According to ML-r2SCAN+rVV10, amorphous Co55La45 oxynitride with 15% N (remark: a learned potential made the glass) has a density of 6.05 g/cm³.